| compound | symmetry | theory | result |
|---|---|---|---|
| Ba2Lu2Cu2Ti2O11 | No. 123 | ML-HSE06 hybrid DFT | optical dielectric constant 4.80 |
| BiSb3H2S4Cl2O2 | No. 10 | ML-r2SCAN meta-GGA | optical dielectric constant 6.74 |
| BaHgP2O7 | No. 2 | ML-r2SCAN meta-GGA | optical dielectric constant 3.15 |
| Al3C2N | No. 11 | ML-HSE06, on the structure from r2SCANh | ion-clamped dielectric constant from the HSE06 hybrid functional 6.26 |
| Na2In2Se3S | No. 5 | ML-r2SCAN and r2SCAN+rVV10 | optical dielectric constant 4.76 |
| Al2PdO5 | No. 15 | ML-HSE06 hybrid DFT | optical dielectric constant 5.02 |
| PbPtTeO6 | No. 163 | ML-r2SCAN meta-GGA | ε_∞ (r2SCAN) 5.21 |
| Sr6YV3In2O18 | P21/m | ML-HSE06 hybrid DFT | optical dielectric constant 3.86 |
| BaCaGaF7 | No. 13 | ML-r2SCAN0 | optical dielectric constant 2.14 |
| Sn3HfTi2O9 | No. 25 | ML-r2SCAN meta-GGA | optical dielectric constant 5.76 |
| BaAg2MgF8 | P-1 | ML-HSE06 hybrid DFT | optical dielectric constant 2.58 |
| KNaLiBr3 | No. 11 | ML-HSE06 hybrid DFT | optical dielectric constant 2.59 |